Estimates for ideal, clean interfaces

compound  functional  remark  ideal work of separation [J/m²]
Pt (110) (Fm-3m) grown on SmSI (0001) (R-3m)  surrogate r²SCAN+rVV10  this method failed a lab check: work of separation  0.8
Pm-3m Ba3SnO(111) on F-43m CuBr(111)A  surrogate r²SCAN+rVV10  this method failed a lab check: work of separation  1.6
Ta (111) (Im-3m) grown on InSe (0001) (P6₃/mmc)  surrogate r²SCAN+rVV10  this method failed a lab check: work of separation  2.6
Pd (111) (Fm-3m) grown on RbHoS₂ (10-11) (R-3m)  surrogate r²SCAN+rVV10  this method failed a lab check: work of separation  1.2
Cmc21 Cs2S3(010) on I41/a BaWO4(112)  surrogate r²SCAN+rVV10  -  0.5
Im-3m Li(110) on Pm-3m YbIn(111)  surrogate r²SCAN+rVV10  -  1.7
Pm-3m Ni3Si(110) on I4/mmm TiAl3(001)  surrogate r²SCAN+rVV10  -  4.6
Au (111) (Fm-3m) grown on PrMg (100) (Pm-3m)  surrogate r²SCAN+rVV10  -  2.9